# A fitted model's guesses for real and hypothetical materials (not calculations)

| formula | space group | method | bulk resistivity × electron mean free path [×10⁻¹⁶ Ω m²] |
|---|---|---|---|
| Ni₆CoMn₂Ca₂ | Pnma | ML-DFT-r2SCAN | 20 |
| TaTi₃P₁₂ | P4/mmm | ML-DFT-r2SCAN | 22 |
| RhCa₄ | Pm3̄m | ML-r²SCAN+rVV10 | 20 |
| ZrHf₄N₅ | I4/m | ML-DFT-r2SCAN | 8 |
| NiPt₃Ca₃ | C222 | ML-DFT-r2SCAN | 29 |
| Ag₅Te₂ | C2/c | ML-DFT-r2SCAN | 47 |
| Pt₂La₃ | C2/m | ML-DFT-r2SCAN | 22 |
| Y3Zn4As4O2 | I4/mmm | ML-DFT-r2SCAN | 37 |
| Ca2PtAs2 | P63/mmc | ML-DFT-r2SCAN | 26 |
| Rh₅Ca₂B₄ | Fmmm | ML-DFT-r2SCAN | 18 |
| PdMoTi₂ | P4/mmm | ML-DFT-r2SCAN | 11 |
| Ga₃La₅Ca | P6₃/mcm | ML-DFT-r2SCAN | 29 |
| Rh₃Cu₂Si₂ | R3m | ML-DFT-r2SCAN | 12 |
| PtNiSrB₂ | P4/nmm | ML-DFT-r2SCAN | 23 |
| Nb₆ZnTe₆ | C2/m | ML-r²SCAN+rVV10 | 54 |
| PdNiMn₆N₂ | P4/mmm | ML-DFT-r2SCAN | 20 |